compound & symmetry & theory & plasma frequency [eV] \\
\hline
GaMoTa & I4mm, No. 107 & ML-r2SCAN & 2.58 \\
Pt3Hf2Mg2 & R-3m, No. 166 & ML-r2SCAN & 3.06 \\
W3HfScC5 & Pmm2, No. 25 & ML-r2SCAN & 3.35 \\
NdNbSi2Ag15GeAu6 & Pbcm, No. 57 & ML-r2SCAN & 3.47 \\
Ca3Pd4Sn2 & C2/m & ML-r2SCAN & 4.22 \\
SrPdAu11 & C2/m & ML-r2SCAN & 5.02 \\
Cu2PdY8 & C2/m, No. 12 & ML-r2SCAN & 1.87 \\
PdUSb2 & P4/nmm, No. 129 & ML-r2SCAN & 2.74 \\
RuFe3Ca2 & R-3m, No. 166 & ML-r2SCAN & 3.10 \\
Ca2Si2Pd5 & P4/mmm, No. 123 & ML-r2SCAN & 4.17 \\
Ru4ZrSb & F-43m, No. 216 & ML-r2SCAN & 3.40 \\
AlMo6Ge & P-4m2, No. 115 & ML-r2SCAN & 4.86 \\
Pt6MnZr & P4/mmm, No. 123 & ML-r2SCAN & 4.47 \\
O3Cu2Zn4 & C2/m & ML-r2SCAN & 2.81 \\
Sn4As3 & R-3m, No. 166 & ML-r2SCAN+rVV10 & 4.95 \\
Y6CuSe3Te2 & C2/m, No. 12 & ML-r2SCAN & 2.51 \\
Pt6Ni3La2Ca & R-3m, No. 166 & ML-r2SCAN & 3.01 \\
Ni2Zr & P63/mmc, No. 194 & ML-r2SCAN & 2.72 \\
Zn6AgIrBa2 & Fm-3m, No. 225 & ML-r2SCAN & 2.85 \\
Cr3Sn2Te10Au3Se6 & Pmmm & ML-r2SCAN+rVV10 & 1.97 \\
AlTi3Sc4 & Pmm2, No. 25 & ML-r2SCAN & 1.72 \\
AlNi4Si3 & Pm, No. 6 & ML-r2SCAN & 4.91 \\
Al2Ba3Pt2 & C2/m, No. 12 & ML-r2SCAN & 2.64 \\
InFe2Hf3 & P4/mmm, No. 123 & ML-r2SCAN & 3.34 \\
Bi2Pd9Fe & P4/mmm, No. 123 & ML-r2SCAN & 2.42 \\
Pd2GaTe & Pmmn & ML-r2SCAN & 4.56 \\
PtPd2Mg & Cmcm, No. 63 & ML-r2SCAN & 4.63 \\
ReRuAlSi2 & P3m1 & ML-r2SCAN & 4.46 \\
Cd10Zn5K6P3 & P3, No. 143 & ML-r2SCAN & 2.50 \\
Ru2I5Br & Amm2, No. 38 & ML-r2SCAN+rVV10 & 0.27 \\
BiNi3Ba2 & Fmmm, No. 69 & ML-r2SCAN & 2.31 \\
AgIn3 & I4/mmm & ML-r2SCAN & 8.74 \\